At the ML-HSE06 with spin–orbit coupling level, an Al0.625In0.375P/ZnTe0.1875Se0.8125 heterostructure, coherently strained to (001)-oriented Al0.125Ga0.875P (remark: this method failed a lab check) shows a valence band discontinuity ΔEv (positive if higher in In0.375Al0.625P) of -0.30 eV.